doubly ordered perovskite MnNaNdO$_{6}$W
functional: ML-r2SCAN
shear modulus: 58 GPa